compound; space group; functional; electronic permittivity
SrSn4O9; P321; ML-hybrid DFT (HSE06); 3.45